Properties predicted by machine learning.

With ML-DFT-r2SCAN, we obtain for V₂HfO₆ (space group P2₁) (remark: without LO-TO splitting) a highest zone-center phonon of 798 cm⁻¹.

With ML-DFT-r2SCAN, we obtain for Al₆Co₅Cr (space group Cmmm) a plasma frequency of 3.33 eV.

With ML-DFT-r2SCAN, we obtain for the (010) surface plane of Al₂Ga₄Au₃ (space group Immm) a work function of 4.65 eV.

Calculations on La2ZrVO6 (space group R3) with ML-r2SCAN+U yield a hole mass of 9.7 m_e.

With ML-DFT-r2SCAN, we obtain for the (0001) surface plane of SnV₄C₂Sb (space group P-6m2) a work function of 4.99 eV.

With ML-r2SCAN+rVV10, we obtain for Cd₂Ca₂As₂S (space group R-3m) a hole mass of 0.46 m_e.

Calculations on PtPd₆Ni (space group P4/mmm) with ML-DFT-r2SCAN yield a bulk modulus of 191 GPa.

With ML-r2SCAN+rVV10, we obtain for a-InSiSbSe (atomic ratio In:Si:Sb:Se = 7:10:27:56) (remark: a learned potential made the glass) a density of 4.81 g/cm³.

With ML-DFT-r2SCAN, we obtain for the (0001) surface of Ti3NbC2N2 (space group R-3m) a work function of 4.65 eV.

Calculations on Ni₃Sm₅C (space group P2₁/m) with ML-DFT-HSE06 (remark: 4f levels left out) yield an estimated band gap of 0.00 eV.

Calculations on the tetragonal AgAlSe₂(101)/orthorhombic Zn₂SnO₄(001) [spinel (100)] heterointerface with ML-r2SCAN+rVV10 with HSE06 band edges yield a valence offset (film less substrate) of 1.63 eV.

Calculations on bilayer Zr₂S with ML-r2SCAN+rVV10 (remark: this method failed a lab check) yield a work of separation of 0.441 J/m².

Calculations on InAs0.125P0.875/In0.625Al0.375P on AlP0.0625Sb0.9375(001) with ML-HSE06 + spin-orbit coupling (remark: this method failed a lab check) yield an electron barrier from the first layer into the second of 0.47 eV.

Calculations on the (11-20) surface plane of GaPdPa (space group P6₃mc) with ML-DFT-r2SCAN yield an adsorption energy of S by r2SCAN of -2.94 eV.

Calculations on Mo₄SnRa₅O₁₈ (space group C2) with ML-DFT-r2SCAN yield an electronic permittivity by r2SCAN of 3.94.

Calculations on the ZrC(100)/ML Bi₂Se₃ junction with ML-r2SCAN+rVV10 with HSE06 band edges (remark: this method failed a lab check) yield an electron barrier of -0.85 eV.

With ML-r2SCAN with HSE06 band edges, we obtain for the point defect Si(P) in AlGeP (space group P3m1) (remark: further charges may be stable) a transition level above valence band (0/-1) of 0.06 eV.

With ML-r2SCAN+rVV10, we obtain for the (011) surface plane of NbO₂Br₂ (space group Immm) an ionization energy of 6.80 eV.

Calculations on amorphous Ni62Ge23Al15 oxide with ML-DFT-r2SCAN (remark: a learned potential made the glass) yield a static dielectric constant of 10.6.

With ML-r2SCAN+rVV10 with HSE06 band edges, we obtain for the trigonal GaAsO₄(01-12)/orthorhombic MoO₃(100) heterointerface a valence offset (film less substrate) of 0.38 eV.

Calculations on the point defect Cl(O) in Sc₂Sr₂O₅ (space group R-3m) with ML-DD-RSH-CAM (remark: further charges may be stable) yield a transition level above valence band (+1/0) of 5.36 eV.

With ML-r2SCANh, we obtain for plutonium(IV) oxide (space group P4₂/mnm) a static dielectric constant of 18.4.

With an ML model of the study of a defect (r2SCAN, against HSE06's band edges), we obtain for the point defect F(O) in Hf₃GeO₈ (space group I-42m) (remark: further charges may be stable) a defect's formation energy in mid-gap, under the growth that favours it of 0.49 eV.

With ML-r2SCAN, quasi-harmonic to first order, we obtain for YCo2BP (space group I4mm) a mean linear thermal expansion at 300 K by r2SCAN of 8.7 10⁻⁶/K.